These calculated values have been blurred a little, so none is exact.

The EF − Ev at the interface for CaCN2(01-12) covered by FePt(100) (remark: this method failed a lab check: a barrier's change between two metals on one substrate), according to approximate r²SCAN+rVV10 with HSE06 band edges, is 1.83 eV.
For OsAs2(010) covered by ThP(100) (remark: this method failed a lab check: a barrier's change between two metals on one substrate), the EF − Ev at the interface at the approximate r²SCAN+rVV10 with HSE06 band edges level of theory is 0.2 eV.
Next is Ta3Sb deposited on SiGe(001) (remark: this method failed its lab check), where approximate r²SCAN with HSE06 band edges puts the EF − Ev at the interface at 0.30 eV.
Approximate r²SCAN+rVV10 with HSE06 band edges predicts the EF − Ev at the interface for TiO2(100) (P42/mnm) covered by BaAg2(112) (remark: this method failed a lab check: a barrier's change between two metals on one substrate) to be 3.2 eV.
When HfSiO4 with a largely disordered Al3Hf overlayer, with 7 interfacial O atoms per nm² (remark: a learned potential made the glass; doubtful) is treated with approximate r²SCAN with HSE06 band edges, the EF − Ev at the interface is 4.8 eV.
If approximate r²SCAN+rVV10 with HSE06 band edges is used for ZnSe(110) covered by ZrGe(110) (remark: this method failed a lab check: a barrier's change between two metals on one substrate), the resulting EF − Ev at the interface is 1.5 eV.
When GeO2/Si3Ge (remark: a learned potential made the glass; this method failed its lab check) is treated with approximate r²SCAN with hybrid band edges, the VBM of the semiconductor relative to the insulator is about 5.19 eV.
Property: VBM of the semiconductor relative to the insulator; system: Nb0.9B0.1O1.75N0.44/GaN (remark: a learned potential made the glass); approximate r²SCAN with hybrid band edges value: 0.0 eV.
This section concerns OsAs2(010) covered by ZrSi2(010) (remark: this method failed a lab check: a barrier's change between two metals on one substrate), whose EF − Ev at the interface in approximate r²SCAN+rVV10 with HSE06 band edges is 0.99 eV.
For CuSe2 deposited on β-Ga2O3(001) (remark: this method failed its lab check), the EF − Ev at the interface expected from approximate r²SCAN with HSE06 band edges is about 3.36 eV.
Approximate r²SCAN with HSE06 band edges puts the EF − Ev at the interface for YGa6 deposited on AlGaSb2(001) (remark: this method failed its lab check) at 0.4 eV.
In this work, the EF − Ev at the interface for NbB deposited on ZnO(0001) (remark: this method failed its lab check) at the approximate r²SCAN with HSE06 band edges level is 3.1 eV.
The EF − Ev at the interface obtained with approximate r²SCAN with HSE06 band edges for RhPb deposited on GaN(000-1) (remark: this method failed its lab check) is about 0.1 eV.
The EF − Ev at the interface for Ta2Se on ZnSe(001) (remark: this method failed its lab check), according to approximate r²SCAN with HSE06 band edges, is about 0.99 eV.
Result for Ir2P on 4H-SiC(0001) (remark: this method failed its lab check), approximate r²SCAN with HSE06 band edges level, EF − Ev at the interface: about 1.53 eV.
